Properties predicted by machine learning for known or invented materials

When W0.68Ni0.32 glass is calculated with ML-r²SCAN (remark: a learned potential made the glass), the E_form is 0.29 eV/atom.
We ran ML-r2SCAN with HSE06 band edges on ScNi2Ga/cadmium telluride (001) (remark: this method failed a lab check) and found that its barrier height ΦBn is 0.10 eV.
When a neutral niobium monovacancy in NaNbO2 (sodium niobium oxide) (space group P63/mmc, hexagonal) (Nb-rich) is calculated with ML-r²SCAN, the defect formation enthalpy ΔHf is 3.88 eV.
When a dilute Ge dopant in tin (space group R-3m, rhombohedral) is calculated with ML-r2SCAN+rVV10, the solution enthalpy referenced to the pure solute element is 0.48 eV.
We ran ML-r²SCAN on a crystalline PtW/alumina stack (remark: a learned potential made the glass; this method failed a lab check) and found that its effective work function of the metal on the dielectric is 4.87 eV.
We ran ML-r2SCAN+rVV10 on amorphous Sb8Ag92 (remark: a learned potential made the glass) and found that its E_form is 0.02 eV/atom.
We ran ML-r²SCAN on the (012) surface of MnSn15O32 (space group Pmmn) (from the bulk band edges) and found that its ionization potential (IP) is 7.78 eV.
We ran ML-r2SCAN+D3 on amorphous Ge0.5Si0.38Se0.12 (remark: a learned potential made the glass) and found that its E_form is -0.17 eV/atom.
We ran ML-r²SCAN on AlSiS3 (space group P-1) and found that its r2SCAN electronic dielectric constant is 5.29.
We ran ML-r²SCAN on ZrMo2N4 (zirconium molybdenum nitride) (space group P-3m1, trigonal) and found that its G-modulus is 81 GPa.
We ran ML-r²SCAN on In5Be2Si2As9 (space group C2, monoclinic) and found that its G-modulus is 39.5 GPa.
We ran ML-r2SCAN+rVV10 on Ti3O(10-10) on top of InGaN2(010) [wurtzite (10-10)] (remark: this method failed a lab check) and found that its work of separation is 3.56 J/m2.
When a (10-10) slab of CuBa2O2F (space group R-3m, rhombohedral) (from the bulk band edges) is calculated with ML-r²SCAN, the ionization potential (IP) is 3.23 eV.
We ran ML-r2SCAN+rVV10 on CsMg4P3 (cesium magnesium phosphide) (space group R-3m, rhombohedral) and found that its predicted electronic band gap is 1.50 eV.
We ran ML-r2SCAN+rVV10 with HSE06 band edges on a holmium dopant on a cadmium site in ordered Cd0.5Zn0.5Te (space group R3m, rhombohedral) (in the growth that favours it most) (remark: further charges may be stable) and found that its defect formation energy E^f for a mid-gap Fermi level is 1.20 eV.
We ran ML-r²SCAN on amorphous Si55Mg24B21 oxide (remark: a learned potential made the glass) and found that its εs is 5.08.